Approximate values: calculated results with some random noise added.

In the case of a Σ9(221) iridium bicrystal with oxygen occupying grain-boundary interstice 1, the GB segregation energy E_seg per defect from approximate r2SCAN (VASP, on a learned potential's structure, cutoff ev: 450, mesh ang: 32) is about -1.0 eV.
The predicted ΔE_seg (AlN bulk → interface) for the Mg-on-Al or Mg-on-Ga substitutional defect at the interface of AlN on (0001) GaN (2.85×10¹⁴ cm⁻²), using approximate DFT (r2SCAN), is -0.34 eV.
In the case of the gallium impurity occupying silicon site 2 in plane 3, surrounded by 4 Si, at an amorphous Ti₀.₅₀Si₀.₅₀ contact on silicon (sample 1), the shift in the Schottky barrier for electrons from approximate r2SCAN (Ansatz, unrelaxed, k points: 2) is about 0.43 eV.
The approximate DFT (r2SCAN) result for the (0/-1) acceptor level above the valence band of the C-Cl pair (C_S–Cl_S) in 2H-MoS₂ (P6₃/mmc, No. 194) is 0.64 eV.
According to approximate PBE0, the pair binding energy for (S_O–Fᵢ)⁺⁶ formed from S_O⁺⁶ + Fᵢ⁰ (> 0 is attractive) for the S-F pair (S_O–Fᵢ) in monoclinic HfO₂ (P2₁/c, No. 14) (remark: S_O–F_i(+6) can rearrange into a lower defect; S_O–F_i(+6) may not be converged; S_O–F_i can rearrange into a lower defect; the host may rearrange around S_O(+6); S_O(+6) may not be converged; the host may rearrange around F_i(0); F_i can rearrange into a lower defect) equals 2.19 eV.
Property: (+3/+2) triple donor level above the valence band; system: the F-N pair (F_O–N_O) in rhombohedral AlLaO₃ (remark: the host may rearrange around F_O–N_O(+3); the host may rearrange around F_O–N_O(+2)); approximate PBE0 value: 1.46 eV.
